Surrogate-model predictions

| compound | theory | remark | work of separation [J/m²] |
|---|---|---|---|
| CrB4(101) [Pnnm] on top of BaTiO3(100) [P4mm] | ML-estimated r2SCAN+rVV10 | this method failed a lab check: work of separation | 1.83 |
| Fd-3m YPt2(111) on R-3m Sr3V2O8(0001) | ML-estimated r2SCAN+rVV10 | this method failed a lab check: work of separation | 2.23 |
| Fm-3m SrO(100) on P4/nmm PrOCl(001) | ML-estimated r2SCAN+rVV10 | - | 0.29 |
| I41/amd Sn(110) on Pnma PtSi(011) | ML-estimated r2SCAN+rVV10 | - | 1.52 |
| Fm-3m LaH2(110) on P6/mmm ThNi2(0001) | ML-estimated r2SCAN+rVV10 | - | 2.38 |
| Au(001) bonded to RuO2(101) | ML-estimated r2SCAN+rVV10 | this method has passed no lab check, and failed one on pairs that react | 1.24 |
| Ti3SiC2(0001) [P6_3/mmc] on top of Na3Sb(10-10) [P6_3/mmc] | ML-estimated r2SCAN+rVV10 | this method failed a lab check: work of separation | 1.29 |
| Im-3m W(111) on P4/mmm CoPt(100) | ML-estimated r2SCAN+rVV10 | - | 5.29 |
| Fm-3m CdO(100) on Pna21 MgSiN2(100) | ML-estimated r2SCAN+rVV10 | - | 1.94 |
| Po(100) [Pm-3m] on top of YPtSb(100) [F-43m] | ML-estimated r2SCAN+rVV10 | this method failed a lab check: work of separation | 1.2 |
| YMg(100) [Pm-3m] on top of RbBr(100) [Fm-3m] | ML-estimated r2SCAN+rVV10 | this method failed a lab check: work of separation | 0.32 |
| P63/mmc Zn(10-10) on P63/mmc K3Bi(0001) | ML-estimated r2SCAN+rVV10 | this method failed a lab check: work of separation | 0.6 |